Approximate values from a learned model (not calculations).

| formula | symmetry | functional | predicted band gap [eV] |
|---|---|---|---|
| Ra₁₅CaFe₄Ti₁₂O₄₈ | R3m | ML-HSE06 | 1.6 |